Surrogate-model predictions

rhombohedral LaAlO3 in R-3c, N at an interstitial site as a nearest neighbour of Y on the La sublattice by ML-predicted HSE06 -> binding energy (positive if they attract) (between neutral defects) 0.21 eV